Values estimated by a neural network (not simulated directly).

ML-r2SCAN gives a dilute Ti solute in face-centered cubic Mg a heat of solution ΔH_sol from the pure element of 0.8 eV.

ML-HSE06 predicts that rhombohedral KGdSe2 (0001) in R-3m, #166 (from the bulk band edges) has an ionization energy of 2.3 eV.